{"compound": "RuSrB", "space_group": "P4/nmm, No. 129", "method": "ML-LDA", "magnetic moment [μ_B/atom]": 0.00}